Values estimated by a neural network for possibly hypothetical materials.

* ScNbTe<sub>6</sub>Rh<sub>4</sub>Au<sub>2</sub> [Fm-3m]: ML-r2SCAN room-temperature resistivity 118 micro-ohm cm
* Cu<sub>4</sub>Be<sub>3</sub>Te<sub>2</sub> [P-62m]: ML-PBEsol with spin–orbit coupling room-temperature resistivity 31 micro-ohm cm
* TlNiCa [P6<sub>3</sub>/mmc]: ML-r2SCAN room-temperature resistivity 24 micro-ohm cm
* BeTbGeH [P4/nmm]: ML-r2SCAN room-temperature resistivity 40 micro-ohm cm